Output of a DFT surrogate (not simulated directly):

- sodium metatantalate [P-1]: ML-r²SCAN ionic dielectric constant 9.9